Machine-learning estimates, not calculations

Crystal & Symmetry & System & Method & Result \\
\hline
β-Ga2O3 & C2/m & Ca_Ga-Te_O pair & estimated HSE06 & stabilization energy of the pair in Ca_Ga(0) + Te_O(+4) → Ca_Ga–Te_O(+4) 2.11 eV \\
polar orthorhombic HfO2 & - & S_O-Sr_Hf complex & ML-HSE06 & charge-neutral pair binding energy 3.01 eV \\